Output of a DFT surrogate for real and hypothetical materials

Compound	Symmetry	System	Method	Remark	Result
Ba7Sr7Ca2In4Rh2	Fm-3m	-	ML-DFT (r2SCAN)	-	Drude plasma frequency 1.5 eV
monoclinic Ge(SO$_3$)$_2$	P2$_1$/c	substitutional N on the O site (NO)	ML-hybrid DFT (HSE06)	further charges may be stable	transition level ε(0/−) measured from the VBM 2.8 eV
BaRh2GaGe	P4/nmm	-	ML-DFT (r2SCAN)	-	ΔE$_f$ -0.7 eV per atom
triclinic C$_{17}$H$_{14}$FILa$_2$Se	P$\bar{1}$	-	ML-r2SCAN+rVV10	-	hole effective mass 5 m0